ScNi on AlP(001) was studied in ML-r2SCAN, where its interface energy equals -0.36 J/m².

Sr2HO4F (P6/mmm, no. 191) was studied in ML-r²SCAN+rVV10 (remark: without LO-TO splitting), where its highest zone-center phonon frequency equals 3504 cm⁻¹.

Within ML-DD-RSH-CAM, a hydrogen antisite on the carbon site in H29C28N3O7 (Pc, no. 7) (remark: further charges may be stable) is found to have a transition level above valence band (0/-1) of 2.74 eV.

Within ML-r²SCAN+rVV10, a CuCoTe4(100) slab (P2_1/c, no. 14) is found to have a surface energy of 0.50 J/m².

Within ML-r2SCAN, Rb4Ga3Sn2Au (I2_12_12_1, no. 24) is found to have an estimated band gap of 0.45 eV.

Ba2HgO4 (Cmcm, no. 63) was studied in ML-HSE06, where its estimated band gap equals 1.65 eV.

Mn5GeO12 (C2/m) was studied in ML-r²SCAN+U+rVV10, where its mean electron effective mass equals 1.56 electron masses.

Within ML-HSE06 + SOC, the In0.0625Ga0.9375As0.5625Sb0.4375/GaSb heterojunction, pseudomorphic on InP(001) (remark: this method failed a lab check) is found to have an electron barrier from the first layer into the second of 0.48 eV.

Within ML-HSE06, a SrMnTeO6(011) slab (C2/c, no. 15) (from the bulk band edges) is found to have an ionization potential of 7.72 eV.

Within ML-r2SCAN, MgHf2Ta2C2 (Imm2, no. 44) is found to have an estimated band gap of 0.00 eV.

Ba3Sr5Ca2Nb10O35 (Cm, no. 8) was studied in ML-HSE06, where its electronic permittivity equals 4.38.

the NiS(11-20)/NbO2(101) interface was studied in ML-r²SCAN+rVV10 with HSE06 band edges (remark: this method failed a lab check), where its electron barrier equals 0.54 eV.

amorphous Nb54Al32Ta14 oxide was studied in ML-r²SCAN+rVV10 (remark: a learned potential made the glass), where its Young's modulus equals 84 GPa.

Within ML-r²SCAN+rVV10, amorphous As9Ge20Se71 (remark: a learned potential made the glass) is found to have a formation energy of -0.12 eV/atom.

Within ML-r2SCAN, a BaIn6SiAu2S13(1-10) slab (P-1, no. 2) is found to have an ionization potential of 5.62 eV.

Within ML-r²SCAN+rVV10, TiC(100)/ML PbI2 is found to have a unrelaxed work of separation of 0.28 J/m².

Within ML-r2SCAN, iridium containing dissolved lithium at 800 kelvin is found to have a free energy of segregation to grain boundaries of -0.35 eV.

Within ML-r2SCAN, V2IrTi6 (P-31m, no. 162) is found to have an estimated band gap of 0.00 eV.

the BaTiO3/LaGaO3 heterojunction, pseudomorphic on YScO3(001) was studied in an ML model of a dielectric-dependent hybrid + SOC (remark: this method failed a lab check), where its hole barrier from the first layer into the second equals 0.37 eV.

Within ML-r²SCAN+rVV10, 2L-Nb2NiS6 (remark: this method failed a lab check) is found to have a work of separation of 0.340 J/m².

Within ML-r2SCAN, CaBi2 (Imma, no. 74) is found to have a bulk modulus of 36.5 GPa.

Within ML-r²SCAN+D4, CsCu3Te2S (P2_1/m, no. 11) is found to have a shear modulus of 12.3 GPa.

Ge at infinite dilution in palladium was studied in ML-r2SCAN, where its heat of solution from its element equals -1.45 eV.

amorphous Ge29S27Sb33Se11 was studied in ML-r²SCAN+rVV10 (remark: a learned potential made the glass), where its density equals 4.75 g/cm³.